# Estimates from a network trained on simulations for real and hypothetical materials (not calculations)

Q: What does ML-r2SCAN give for BaCuPdF6 (Pmc21)?
A: The band-gap shift per unit pressure is -21 meV/GPa.

Q: What does ML-r2SCAN+U give for V3CuGe4F16 (C2/c)?
A: The Weiss temperature is -12 K.